Q: What does ML-r²SCAN+rVV10 give for orthorhombic Hg(NH2)Cl (mercuric amidochloride) (space group No. 51)?
A: The hole effective mass along c is 1.25 m_0.

Task: estimate the ML-r²SCAN+rVV10 result for CaAg2SnSb2 (space group Pmm2).
Answer: transverse sound velocity 1.71 km/s

Task: estimate the ML-r²SCAN+rVV10 result for monoclinic Pr4H4CoN2O6V2 (space group No. 15) (remark: 4f levels left out).
Answer: predicted volume deformation potential of the minimum direct band gap 1.19 eV

Task: estimate the ML-DFT (r2SCAN) result for Sr3La2As6Pd3 (space group Cmc21).
Answer: opaque-surface solar absorptance α_sol 59.3 %

Task: estimate the ML-r²SCAN shifted to the HSE06 gap result for trigonal V2YLi2RbO8 (space group No. 164).
Answer: refractive index at 589 nm (E ⊥ c) 1.88

Task: estimate the ML-hybrid DFT (HSE06) result for hexagonal Ca8TeS3O4 (space group No. 194).
Answer: predicted SOC-corrected band gap 2.27 eV

Q: What does ML-r²SCAN+rVV10 give for hexagonal MgRb3Br5 (space group No. 180)?
A: The predicted direct band gap is 4.40 eV.

Task: estimate the ML-DFT (r2SCAN) result for Na6(SO4)2IF (space group Fm-3m).
Answer: 12 component of the elastic stiffness tensor in Voigt notation 23 GPa